These calculated values have been blurred a little, so none is exact

When Ge on Al's site next to Zn on Al's site in wurtzite AlN is calculated with approximate HSE06, the binding energy (positive if they attract) (Ge_Al(-1) + Zn_Al(-1) → Ge_Al–Zn_Al(-2)) is -0.26 eV.

We ran approximate HSE06 on a vacancy left by a missing Be atom and an empty Be lattice site side by side in wurtzite BeO (remark: v_Be–v_Be can rearrange into a lower defect) and found that its charge-neutral pair binding energy is 0.81 eV.

We ran approximate HSE06 on the Si_Ge-V_Ge complex in rutile GeO2 (remark: the host may rearrange around Si_Ge–v_Ge(0); Si_Ge–v_Ge can rearrange into a lower defect; v_Ge(0) can rearrange into a lower defect; the host may rearrange around v_Ge(0); v_Ge can rearrange into a lower defect) and found that its binding energy of the pair in charge state 0 is 0.19 eV.

We ran approximate HSE06 on the Ga_Ge substitutional defect and the Li_i defect side by side in germanium and found that its binding energy (positive if they attract) (between neutral defects) is 1.24 eV.